mercuric iodide (I-42d) by ML-r²SCAN+rVV10 => transverse elastic wave velocity v$_t$ 0.96 km s⁻¹
Sr$_4$GaC$_2$Se (Pnnm) by ML-r2SCAN => energy width ΔE of the hyperbolic window 0.36 eV